Machine-learning estimates, not calculations

| Formula | Method | Remark | Ideal work of separation [J m-2] |
|---|---|---|---|
| hexagonal Dy(0001) on top of cubic ZrN(100) | ML-r2SCAN+rVV10 | - | 2.3 |
| F-43m NiMnSb(110) on Pnma Sr3SiO(100) | ML-r2SCAN+rVV10 | this method failed a lab check: work of separation | 1.2 |
| orthorhombic PdSi(111) on top of Td-WTe2(001) | ML-r2SCAN+rVV10 | - | 1 |
| cubic LaRh2(100) on top of rhombohedral La4Ti3O12(10-14) | ML-r2SCAN+rVV10 | this method failed a lab check: work of separation | 1.9 |
| cubic RuAl(110) on top of orthorhombic ScGe2(021) | ML-r2SCAN+rVV10 | - | 3.2 |
| trigonal Mg3Nb6O11(11-20) on top of rhombohedral InF3(10-14) | ML-r2SCAN+rVV10 | - | 2.4 |
| Fm-3m LaSe(100) on Im-3m Cs(100) | ML-r2SCAN+rVV10 | - | 0.3 |
| La(111) in contact with Si3N4(10−10) (β-silicon nitride type) | ML-r2SCAN+rVV10 | this method failed its lab check | 2.6 |
| rhombohedral CuGaO2(01-12) on top of cubic PbSe(110) | ML-r2SCAN+rVV10 | - | 0.8 |
| β-W(100) on top of cubic Ge(100) | ML-r2SCAN+rVV10 | this method failed a lab check: work of separation | 3.4 |
| MoSi2-type TaNi2(001) on top of tetragonal Bi2O2Te(101) | ML-r2SCAN+rVV10 | this method failed a lab check: work of separation | 1.9 |
| Cu(111) in contact with rock salt-structured NaF(001) | ML-r2SCAN+rVV10 | this method failed a lab check: a work of adhesion's change between two substrates | 0.4 |
| tetragonal Sr4P2O(001) on top of rhombohedral GaF3(10-14) | ML-r2SCAN+rVV10 | - | 1.4 |
| monoclinic CuAl(10-1) on top of hexagonal Re(10-11) | ML-r2SCAN+rVV10 | - | 4.2 |
| orthorhombic PdSi(011) on top of tetragonal K2HgO2(110) | ML-r2SCAN+rVV10 | this method failed a lab check: work of separation | 2.1 |
| cubic InP(100) on top of hexagonal AgCoO2(10-10) | ML-r2SCAN+rVV10 | - | 1.4 |
| hexagonal WC(11-20) on top of SiO2(100) (P41212) | ML-r2SCAN+rVV10 | this method failed a lab check: work of separation | 2.9 |
| I4/mcm Ta2B(101) on Fm-3m LaSb(100) | ML-r2SCAN+rVV10 | - | 2.2 |
| cubic CoGa(110) on top of hexagonal HfB2(10-11) | ML-r2SCAN+rVV10 | - | 3.3 |
| orthorhombic Pd3Te2(021) on top of hexagonal CuS(0001) | ML-r2SCAN+rVV10 | - | 1.3 |
| hexagonal MnBi(10-10) on top of rhombohedral Al2O3(0001) | ML-r2SCAN+rVV10 | this method failed a lab check: work of separation | 0.5 |
| Pnma Pt3Ge2(100) on Pm-3n W(110) | ML-r2SCAN+rVV10 | - | 4.6 |
| rhombohedral Bi2GeTe4(0001) on top of trigonal MgI2(0001) | ML-r2SCAN+rVV10 | - | 0.2 |
| hexagonal LaGa2(10-11) on top of trigonal MgAl2C2(0001) | ML-r2SCAN+rVV10 | this method failed a lab check: work of separation | 1.5 |